Surrogate-model predictions

ML-predicted HSE06 run on monoclinic ZrO2, interstitial Na immediately neighbouring one Hf atom in place of a host Zr atom finished: complex binding energy with E_F at the host's own trapped hole's level = 0.03 eV
ML-estimated HSE06 run on wurtzite AlN, nearest-neighbor pair of a Na atom at an interstitial site and interstitial N (remark: shallow levels aren't counted) finished: transition level above valence band (+2/+1) = 1.29 eV
ML-HSE06 run on rock-salt MgO, Sn on the Mg site paired with a Zr_Mg substitution finished: pair binding energy (Sn_Mg(0) + Zr_Mg(+2) → Sn_Mg–Zr_Mg(+2)) = 0.45 eV
ML-estimated HSE06 run on α-Al2O3, Cu substituting for Al adjacent to substitutional Nb on the Al site finished: fixed-charge binding energy (q = -1) = 1.37 eV
ML-estimated HSE06 run on wurtzite GaN, Ba_Ga-C_N pair (remark: shallow levels aren't counted) finished: thermodynamic +4/+2 level above the valence band = 0.54 eV
ML-estimated HSE06 run on SiGe, ordered as zinc blende (the real alloy is random), Pd substituting for Si with B at a site normally held by Si as its nearest neighbour finished: binding energy, neutral complex from neutral partners = 0.44 eV
ML-estimated HSE06 run on ZB InP, Al at an In site next to As replacing an In atom (remark: shallow levels aren't counted) finished: transition level above valence band (+1/0) = 0.86 eV
estimated HSE06 run on InGaZnO4 (P2/m), hydrogen interstitial beside a chromium interstitial, an ordered alloy finished: equilibrium binding energy at the conduction band's bottom = 0.45 eV
estimated HSE06 run on monoclinic HfO2 (P21/c), Hf on O's site next to interstitial N finished: binding energy (positive if they attract) (between neutral defects) = 4.59 eV
estimated r2SCAN run on ZrSiO4, Ca interstitial with charge +2, zircon-type finished: migration energy = 0.22 eV
ML-r2SCAN run on rutile TiO2, Co in interstitial configuration [+1] finished: activation energy for migration = 0.89 eV
ML-HSE06 run on germanium, single O interstitial adjacent to S occupying one Ge site finished: binding energy for S_Ge(0) + O_i(0) → S_Ge–O_i(0) = 0.62 eV
ML-estimated HSE06 run on bulk 2H-WS2, Li substituting for W immediately neighbouring substitutional K on the W site finished: binding energy (positive if they attract) (between neutral defects) = 2.84 eV
ML-estimated r2SCAN run on In2O3, diffusing C interstitials, q = +4, bixbyite finished: migration barrier = 1.77 eV
estimated HSE06 run on CuAu-I ordered InGaAs2, extra, interstitial fluorine atom beside an arsenic atom at an interstitial site, an ordered alloy finished: binding energy at E_F = the valence band's top = 0.75 eV
ML-estimated HSE06 run on zinc-blende GaAs, substitutional Ge on the Ga site next to the Fe interstitial finished: pair binding energy at total charge +2 = -0.37 eV